Estimated by a model fitted to DFT

YGe3 (010)/AlP (100); surrogate r2SCAN+rVV10 (remark: this method failed a lab check: work of separation); ideal work of separation: 2.48 J m-2
BaMoO3 (111)/TmIn3 (111); surrogate r2SCAN+rVV10; ideal work of separation: 2.32 J m-2